Estimates from a network trained on simulations (not simulated directly)

[ML-HSE06 + SOC] junction between In0.75Ga0.25As and In0.1875Al0.125Ga0.6875As on a (110) InP substrate (remark: this method failed a lab check): conduction band discontinuity ΔEc (positive if higher in In0.1875Al0.125Ga0.6875As) = 0.16 eV
[ML-HSE06 + SOC] junction between In0.1875Ga0.8125As and GaAs on a (001) GaP substrate (remark: this method failed a lab check): conduction band discontinuity ΔEc (positive if higher in GaAs) = 0.21 eV
[ML-HSE06 + SOC] Hg0.6875Zn0.3125Se0.125Te0.875/MgTe on CdTe(110) (remark: this method failed a lab check): conduction band discontinuity ΔEc (positive if higher in MgTe) = 1.72 eV
[ML-HSE06 + SOC] junction between In0.3125Ga0.6875As0.1875Sb0.8125 and Al0.0625Ga0.9375As0.875Sb0.125 on a (001) InP substrate (remark: this method failed a lab check): conduction band discontinuity ΔEc (positive if higher in Al0.0625Ga0.9375As0.875Sb0.125) = -0.29 eV
[ML-HSE06 + SOC] ZnS0.6875Te0.3125/InP on In0.4375Ga0.5625As(001) (remark: this method failed a lab check): conduction band discontinuity ΔEc (positive if higher in InP) = -0.37 eV
[ML-HSE06 + SOC] junction between GaAs0.625P0.375 and GaAs on a (001) Ge substrate (remark: this method failed a lab check): conduction band discontinuity ΔEc (positive if higher in GaAs) = -0.19 eV
[ML-HSE06 + SOC] In0.625Ga0.375As/In0.875Ga0.125As0.125P0.875 on InAs0.125P0.875(001) (remark: this method failed a lab check): conduction band discontinuity ΔEc (positive if higher in In0.875Ga0.125As0.125P0.875) = 0.34 eV
[ML-HSE06 + SOC] junction between In0.125Ga0.875As0.125Sb0.875 and In0.5Al0.5As0.75Sb0.25 on a (110) InAs0.9375P0.0625 substrate (remark: this method failed a lab check): conduction band discontinuity ΔEc (positive if higher in In0.5Al0.5As0.75Sb0.25) = -0.15 eV
[ML-HSE06 + SOC] junction between In0.3125Al0.25Ga0.4375As and InP on a (001) In0.125Al0.875As substrate (remark: this method failed a lab check): conduction band discontinuity ΔEc (positive if higher in InP) = -0.12 eV
[ML-HSE06 + SOC] junction between In0.1875Ga0.8125As and GaAs0.625P0.375 on a (001) InP substrate (remark: this method failed a lab check): conduction band discontinuity ΔEc (positive if higher in GaAs0.625P0.375) = 0.32 eV
[ML-HSE06 + SOC] Al0.0625Ga0.9375As/AlP on AlAs0.375P0.625(110) (remark: this method failed a lab check): conduction band discontinuity ΔEc (positive if higher in AlP) = -0.44 eV
[ML-HSE06 + SOC] In0.5Ga0.5P/In0.3125Ga0.6875P on AlP0.5Sb0.5(001) (remark: this method failed a lab check): conduction band discontinuity ΔEc (positive if higher in In0.3125Ga0.6875P) = 0.05 eV
[ML-HSE06 + SOC] Si0.0625Ge0.9375/InAs on Ge(001) (remark: this method failed a lab check): conduction band discontinuity ΔEc (positive if higher in InAs) = -0.55 eV
[ML-HSE06 + SOC] junction between Cd0.25Mg0.75Se0.6875Te0.3125 and In0.6875Ga0.3125As0.5P0.5 on a (001) InP substrate (remark: this method failed a lab check): conduction band discontinuity ΔEc (positive if higher in In0.6875Ga0.3125As0.5P0.5) = -0.71 eV
[ML-HSE06 + SOC] junction between AlP and Al0.375Ga0.625P on a (001) AlP0.625Sb0.375 substrate (remark: this method failed a lab check): conduction band discontinuity ΔEc (positive if higher in Al0.375Ga0.625P) = 0.22 eV
[ML-HSE06 + SOC] junction between MgS0.3125Te0.6875 and InAs on a (110) AlAs substrate (remark: this method failed a lab check): conduction band discontinuity ΔEc (positive if higher in InAs) = -0.80 eV